Surrogate-model predictions

[ML-DFT-HSE06] HfSiO4 (I41/amd), Ge on Si's site next to interstitial Fe (remark: shallow levels aren't counted): trap level Et − Ev (+1/0) = 4.06 eV
[surrogate DFT-HSE06] HfO2 (Pca2_1), Mg_Hf–Lu_Hf center: complex binding energy (EF = Ev + Eg/2, positive if bound) = -0.27 eV
[ML-predicted DFT-HSE06] SiC (P6_3mc), In hopping between interstitial positions, 4H, q = +1: migration barrier = 2.28 eV
[ML-estimated DFT-HSE06] monoclinic Ga2O3, P_Ga–C_O center: complex binding energy (neutral pair from neutral constituents, positive if bound) = 2.62 eV